Estimates for ideal, clean interfaces

Crystal & Theory & Remark & Work of separation [J/m²] \\
\hline
Pnnm PtGe2(110) on Fm-3m Ag(100) & ML-estimated r2SCAN+rVV10 & - & 1.57 \\
cubic La$_2$O$_3$ (110)/InGaP$_2$ (100) [zincblende (110)] & ML-estimated r2SCAN+rVV10 & - & 1.43 \\
P63/mmc Dy(0001) on Fd-3m HfMo2(110) & ML-estimated r2SCAN+rVV10 & - & 3.58 \\
NbB$_2$ (0001)/Pd$_2$Si (10$\bar{1}$0) & ML-estimated r2SCAN+rVV10 & - & 4.4 \\
TaSi$_2$ (0001)/Cr (111) & ML-estimated r2SCAN+rVV10 & - & 3.91 \\
Fm-3m PtSn2(110) on Pnma LaGaO3(100) & ML-estimated r2SCAN+rVV10 & this method failed a lab check: work of separation & 0.69 \\
AuSn$_4$ (010)/SrMg (100) & ML-estimated r2SCAN+rVV10 & - & 1.58 \\
MoN (11$\bar{2}$0)/BiO$_2$ (100) & ML-estimated r2SCAN+rVV10 & this method failed a lab check: work of separation & 3.93 \\
Fm-3m TaN(100) on C2/m Ni3Sn4(20-1) & ML-estimated r2SCAN+rVV10 & - & 1.91 \\
As$_2$Se$_3$ (010)/PtAs$_2$ (110) & ML-estimated r2SCAN+rVV10 & - & 0.6 \\
TiAl (101) on VN (001) & ML-estimated r2SCAN+rVV10 & this method has passed no lab check, and failed one on pairs that react & 2.48 \\
TeO$_2$ (110)/CaZnF$_4$ (112) & ML-estimated r2SCAN+rVV10 & - & 0.66 \\
BiF$_3$ (100)/Ce$_2$N$_2$Se (01$\bar{1}$1) & ML-estimated r2SCAN+rVV10 & - & 1.03 \\
Fm-3m LaS(100) on P63/mmc Sr(10-11) & ML-estimated r2SCAN+rVV10 & - & 0.89 \\
ThNi$_2$ (10$\bar{1}$1)/ZnAs (010) & ML-estimated r2SCAN+rVV10 & this method failed a lab check: work of separation & 1.99 \\
Hf (0001) on Si$_2$N$_2$O (010) & ML-estimated r2SCAN+rVV10 & this method failed its lab check & 3.02 \\